Rough figures, taken from calculations and perturbed at random

## monoclinic HfO2, single Sc atom replacing Hf adjacent to a single Sr atom replacing Hf
approximate HSE06 results
binding energy (positive if they attract) (Fermi level at mid-gap): -0.44 eV

## beta-Ga2O3 [C2/m], chlorine atom occupying an oxygen site next to zirconium in place of one gallium atom
approximate HSE06 results
binding energy for all-neutral constituents: -0.47 eV

## 3C-SiC [F-43m], boron replacing a silicon atom
approximate HSE06 results
remark: at or just beyond a band edge in HSE06
(+1/0) level measured from the valence band maximum: -0.19 eV

## alpha-Ge, S at a site normally held by Ge adjacent to an extra O atom between lattice sites
approximate HSE06 results
binding energy (positive if they attract) (S_Ge(+2) + O_i(0) → S_Ge–O_i(+2)): 0.7 eV

## ZnS [F-43m], interstitial B atoms in charge state +3, zinc-blende
approximate r2SCAN results
activation energy for migration (in all three dimensions): 1.1 eV

## hafnon, HfSiO4, La at a site normally held by Hf in the first coordination shell of interstitial H
approximate HSE06 results
binding energy with pair and constituents neutral: 6.45 eV

## monoclinic ZrO2, complex of Hf in place of one Zr atom and Ta on the Zr site
approximate HSE06 results
energy lowering upon pairing, Hf_Zr(0) + Ta_Zr(+1) → Hf_Zr–Ta_Zr(+1): -0.66 eV

## bixbyite In2O3 [Ia-3], extra, interstitial F atom
approximate HSE06 results
remark: F_i(+1) can rearrange into a lower defect; F_i can rearrange into a lower defect
transition level above valence band (+1/0): 0.13 eV

## quartz-type GeO2, complex of a single Y atom replacing Ge and Si substituting for Ge at nearest-neighbour separation
approximate HSE06 results
remark: Si_Ge–Y_Ge can rearrange into a lower defect
(0/-1) level measured from the valence band maximum: 1.28 eV

## alpha-Al2O3 [R-3c], 1NN complex of substitutional Mg on the Al site with Ca substituting for Al
approximate HSE06 results
binding energy (positive if they attract) (Ca_Al(0) + Mg_Al(0) → Ca_Al–Mg_Al(0)): 0.89 eV

## orthorhombic Si2N2O, complex of nitrogen replacing an oxygen atom and a vacancy on the oxygen site
approximate HSE06 results
thermodynamic charge transition level (-1/-2) from the valence band: 6.37 eV

## α-quartz SiO2, nearest-neighbor pair of S in place of one O atom and Al substituting for Si
approximate HSE06 results
0/-1 level relative to the VBM: 2.95 eV